ML estimates for real and hypothetical materials:

At the ML-r2SCAN+rVV10 level, Ba5 Hf4 N10 Ta1 (P4/n) shows a plasma frequency of 1.64 eV.

According to ML-r2SCAN+rVV10, 84SiO2-11ZrO2-5GeO2 glass (mol%) (remark: a learned potential made the glass) has a formation energy of -2.97 eV/atom.

At the ML-HSE06 level, Ni on Mg's site in Mg3Al14O24 (Cm) (remark: further charges may be stable) shows a transition level above valence band (0/-1) of 4.96 eV.

According to ML-r2SCAN+rVV10, 49.3Al2O3-28.4SiO2-22.4SrO glass (mol%) (remark: a learned potential made the glass) has a density of 3.14 g/cm³.

At the ML-r2SCAN+rVV10 with HSE06 band edges level, I4/mmm Pt2Si(112) on C2/c ZrMo2O8(001) (remark: this method failed a lab check) shows an electron barrier of 0.56 eV.

According to ML-r²SCAN, Sc8Zn2Ir5Rh5 (P2) has an estimated band gap of 0.00 eV.

At the ML model of a learned potential level, Te60S40 glass shows a density of 4.81 g/cm³.

According to ML-r²SCAN, a (113)-oriented surface of B5 Be1 Ta3 (Amm2) has a surface energy of 2.34 J/m².

At the ML-r²SCAN level, a-SiO2/a-HfO2 (oxide layer: 50% La + 50% Pa) (remark: a learned potential made the glass; this method failed a lab check; the HfO2 is largely crystalline) shows a threshold shift of -0.347 V.

According to ML-r²SCAN, Cu1 P1 S5 Sc2 (Cmc21) has a bulk modulus of 61 GPa.

According to ML-r²SCAN, amorphous Se39S34Al27 (remark: a learned potential made the glass) has a static dielectric constant of 8.5.

At the ML-HSE06 level, O4 Ta1 Tc1 (Pnma) shows an estimated band gap of 1.82 eV.